compound & method & interface energy [J/m2] \\
\hline
NiB on InGaP2(110) & ML-r2SCAN & 0.8 \\
Nb3Sn/CdZnTe2(110) Schottky junction & ML-r2SCAN & 0.9 \\
ZrAs/GaAs(100) Schottky junction & ML-r2SCAN & 0.9 \\
LaRh3/SiGe(100) Schottky junction & ML-r2SCAN & -1.2 \\
ZrRu2/Ga2AsSb(001) Schottky junction & ML-r2SCAN & 0.4 \\
SrVO3/diamond(100) Schottky junction & ML-r2SCAN & 2.5 \\
Lu5Si3/3C-SiC(110) Schottky junction & ML-r2SCAN & 2.0 \\
CuSe2/CdTe(001) Schottky junction & ML-r2SCAN & 0.2 \\
YGa2/GaAs(100) Schottky junction & ML-r2SCAN & 0.2 \\
TaB2/AlP(001) Schottky junction & ML-r2SCAN & 1.2 \\
ScGa3/In2AsP(001) Schottky junction & ML-r2SCAN & 0.1 \\
TiAl2/AlAs(001) Schottky junction & ML-r2SCAN & 1.1 \\
Pd2Si/ZnSe(110) Schottky junction & ML-r2SCAN & 1.2 \\
ScNi on InAlP2(001) & ML-r2SCAN & -0.9 \\
ScSi/InAlP2(110) Schottky junction & ML-r2SCAN & -0.2 \\
RuAl/AlN(10-10) Schottky junction & ML-r2SCAN & 2.5 \\